Estimated by a model fitted to DFT

compound, functional, remark, work of interfacial separation [J m-2]
rhombohedral PtCoO2(11-20) on an orthorhombic ScAlN2(100) [wurtzite (11-20)] substrate, ML-r2SCAN+rVV10, this method failed a lab check: work of separation, 2.13
tetragonal RuO2(110) on a trigonal PtSe2(0001) substrate, ML-r2SCAN+rVV10, -, 0.64
Pa-3 PdAs2(100) on P-6m2 TaN(10-10), ML-r2SCAN+rVV10, -, 0.98
4H SiC(10-10) on an orthorhombic AgCu2PS4(110) substrate, ML-r2SCAN+rVV10, -, 1.85
Pm-3m Ti3AlC(100) on Pnma CaH2(001), ML-r2SCAN+rVV10, this method failed a lab check: work of separation, 1.31
tetragonal TiAl(001) on an orthorhombic Nb2C(100) substrate, ML-r2SCAN+rVV10, -, 4.12
hexagonal WC(10-11) on an orthorhombic Ga(100) substrate, ML-r2SCAN+rVV10, -, 2.99
hexagonal FeSn(10-10) on a cubic Co(100) substrate, ML-r2SCAN+rVV10, -, 3.36